## monoclinic Dy(H$_2$PO$_2$)$_3$ (space group #12)
ML-r2SCAN + spin-orbit coupling results
valence spin splitting: 0.00 meV